formula & symmetry & method & result \\
\hline
Ca$_{4}$NiGa$_{12}$ & #229 & ML-DFT (r2SCAN) & longitudinal sound speed 4.63 km/s \\
LaRhCo & P-62m & ML-DFT (r2SCAN) & least unscreened plasma energy over polarisations 2.12 eV \\
YCrSb2O6 & P-31c & ML-r2SCAN+U & magnetisation 0.004 T \\
La$_{2}$Ni$_{4}$ZnSn$_{3}$ & #115 & ML-DFT (r2SCAN) & reflectance (450 nm) 40.5 % \\
Na$_{7}$Tl$_{8}$Fe$_{7}$Br$_{43}$ & #149 & ML-hybrid DFT (HSE06) & predicted least direct gap 1.00 eV \\
Sr$_{2}$Pt$_{4}$P$_{3}$ & #119 & ML-DFT (r2SCAN) & reflectance (450 nm) 39.8 % \\
Ca$_{24}$CrCo$_{4}$Ni$_{3}$ & #160 & ML-DFT (r2SCAN) & largest atomic moment 2.92 μB \\
AgSbOSe & #4 & ML-r2SCAN shifted to the HSE06 gap & refractive index at 589 nm (along c) 3.07 \\
Rb2SbO3F & I4mm & ML-DFT (r2SCAN) & electron density of states mass 0.51 m_e \\
Ru(0001) on W5Si3(101) (W5Si3 structure) & - & ML-r2SCAN+rVV10 & spacing 1.90 Å \\
Sr$_{2}$AlHS$_{3}$ & #107 & ML-r2SCAN+SOC & r2SCAN gap with the coupling 2.99 eV \\
LaMo$_{2}$O$_{7}$ & #11 & ML-r2SCAN+U+rVV10 & magnetic moment 0.001 μB per atom \\
C$_{11}$H$_{9}$Cl$_{2}$NS$_{2}$ & #2 & ML-DFT (r2SCAN) & r2SCAN gap without the coupling 2.43 eV \\
InSb3Se6 & P21/m & ML-hybrid DFT (HSE06) & predicted least direct gap 1.02 eV \\
MgTiCrNiSbO$_{8}$ & #12 & ML-r2SCAN+U & vibrational free energy (600 K) -20 meV/atom \\
CaFeC2 & Cc & ML-DFT (r2SCAN) & interband ε2 (1 eV) 10.2 \\